# ML estimates for real and hypothetical materials

- Pnnm RuP2(010) on R-3 MgTiO3(10-14): ML-r²SCAN+rVV10 with HSE06 band edges valence band offset (RuP2 relative to MgTiO3) 2.98 eV
- Ga(010) on YAlO3(010) (orthorhombic perovskite structure): ML-r²SCAN+rVV10 with HSE06 band edges n-type barrier height 3.59 eV
- strontium telluride (100)/strontium oxide (100): ML-r²SCAN+rVV10 with HSE06 band edges valence band offset (SrTe relative to SrO) 1.44 eV
- interface of silicon with SiGe (53.125% Ge), strained to Ge (001): ML-HSE06 + SOC (remark: this method failed a lab check) valence band offset (Si relative to Si0.46875Ge0.53125) -0.25 eV
- amorphous Hf0.63Al0.27Ti0.05Si0.05Ox: ML-r²SCAN+rVV10 (remark: a learned potential made the glass) energy of formation ΔEf -3.54 eV atom⁻¹
- AgSiO(AsO4) in #15: ML-r²SCAN CBM effective mass 0.43 m0
- sodium thioantimonate in #114: ML-HSE06 ion-clamped dielectric constant 4.19
- KMn(SeO4)2 in #2, N dopant on a Se site (N_Se): ML-DD-RSH-CAM (remark: further charges may be stable) ε(0/1-) − Ev 3.74 eV